Compound & Theory & Remark & Electron barrier [eV] \\
\hline
ML h-BN in contact with PtTe2 & ML-r2SCAN+rVV10 with HSE06 band edges & this method failed a lab check & 3.18 \\
ML PdS2 in contact with TaC(100) & ML-r2SCAN+rVV10 with HSE06 band edges & this method failed a lab check & 0.62 \\
ML BiOI in contact with TaSe2 & ML-r2SCAN+rVV10 with HSE06 band edges & this method failed a lab check & 0.76 \\
ML SnSe in contact with Sn(101) & ML-r2SCAN+rVV10 with HSE06 band edges & this method failed a lab check & 0.74 \\